## NdSI (neodymium sulfide iodide) in R-3m, (21-34) facet
ML-r²SCAN+rVV10 results
remark: 4f levels left out
valence band maximum below the vacuum level: 6.2 eV